Throughout this document, values are a machine-learned model's estimates of what the named functional would produce, not calculations or measurements. Some random noise has been added.

If ML-HSE06 is used for a complex of one vacancy and two B on adjoining lattice sites in Ge (Fd-3m) with the vanadium interstitial attached, the resulting trap binding energy (last interstitial only, all species neutral, positive if trapped) is 4.4 eV.
For reference, the ML-HSE06 total neutral-cluster binding energy for the CAlV cluster in Si (Fd-3m) is 1.86 eV.
Turning to one Ta atom in an interstitial position at the interface between Zr2Si and Si(111) (remark: an idealized interface), the ML-r2SCAN interfacial dopant segregation energy amounts to -2.3 eV.
ML-r2SCAN+rVV10 work of separation (relaxed separated slabs minus the joined interface, per unit area, with the impurity on its preferred side) for the K(110)/TiN(110) (rock salt structure) junction incorporating 6.2 atoms of Cl per square nanometre (remark: this method has passed no lab check, and failed one on pairs that react): about 1.1 J/m².
Our ML-r2SCAN estimate of the segregation energy (best interface site versus semiconductor bulk, negative values favour pile-up) for Be at a site normally held by Si at the junction of LuSi and SiGe(001) (remark: an idealized interface) is -1.8 eV.
Modelling the Hf_In substitutional defect and the Zr_i defect side by side in zinc-blende InP (remark: all defects neutral) with ML-HSE06, one finds that the defect-pair binding energy is 0.4 eV.
For a pair of adjacent defects in silicon comprising interstitial N and an extra S atom between lattice sites, we find the ML-HSE06 pair binding energy (neutral charge states, negative if unbound) to be about 1.6 eV.
Applied to Sb(0001) in contact with CoSi2(110) (fluorite structure) across an interface containing C at 6.7 atoms per nm² (remark: not checked against measurements), ML-r2SCAN gives the relaxed work of separation as 0.0 J/m².
